Estimates for ideal, clean interfaces

With surrogate r2SCAN+rVV10, we obtain for cubic ZrRu(111) on cubic Rb$_2$O(111) (remark: this method failed a lab check: work of separation) a work of separation of 1.76 J/m².
Calculations on orthorhombic InGaN$_2$(010) [wurtzite (10-10)] on hexagonal GaN(0001)B with surrogate r2SCAN+rVV10 yield a work of separation of 2.96 J/m².
Calculations on pyrochlore Bi$_2$Ir$_2$O$_7$(100) on cubic TaN(100) with surrogate r2SCAN+rVV10 yield a work of separation of 2.16 J/m².
Calculations on tetragonal Pb$_2$ZrTiO$_6$(100) [perovskite (110)] on orthorhombic LaRhO$_3$(100) with surrogate r2SCAN+rVV10 yield a work of separation of 3.34 J/m².
With surrogate r2SCAN+rVV10, we obtain for Pm-3m BaSnO3(110) on Pnnm FeSe2(101) a work of separation of 0.98 J/m².
Calculations on Fm-3m Ir(110) on I4/mcm Ir3Si(001) with surrogate r2SCAN+rVV10 yield a work of separation of 5.36 J/m².
Calculations on P6222 TaGe2(0001) on R-3m Ca2PI(0001) with surrogate r2SCAN+rVV10 (remark: this method failed a lab check: work of separation) yield a work of separation of 0.49 J/m².
With surrogate r2SCAN+rVV10, we obtain for hexagonal LiPd(10$\bar{1}$0) on β-Co(100) a work of separation of 3.14 J/m².